Output of a DFT surrogate for possibly hypothetical materials (not calculations)

compound; symmetry; theory; εs
Nd2O2Se; P-3m1; ML-r2SCANh; 13.3
KScTi2O6; R-3; ML-PBE0; 16.8
Cu3VTe4; P-43m; ML-r2SCAN and r2SCAN+rVV10; 11.2
ThP4O12; P-1; ML-r2SCAN and HSE06; 6.7
CrCl2Br; Pnma; ML-r2SCAN and r2SCAN+rVV10; 5.80
PbLuAuS3; Cmcm; ML-r2SCANh; 35.8
PdO2; I41md; ML-r2SCAN and HSE06; 13.4
RbAlO2; R-3m; ML-r²SCAN; 11.2
Li5Pr12Cu2Ag3O27; Pca21; ML-r²SCAN; 19.0
PtGaF6; R-3; ML-r2SCAN+U and PBEsol+U; 6.02
Fe2(SeO4)3; P21/m; ML-r2SCAN+U and HSE06; 9.4
Cs4AlGaAs8; P21/c; ML-r2SCAN and r2SCAN+rVV10; 8.8
LaCu2O4; Ima2; ML-r2SCAN+U, with PBEsol+U's ε∞; 17.7
Ni(BrO3)2; P21/c; ML-r2SCAN+U and HSE06; 6.27
AgFeW2O8; P2/c; ML-r2SCAN+U; 19.0
BaPuO4; C2/m; ML-r2SCAN and HSE06; 17.0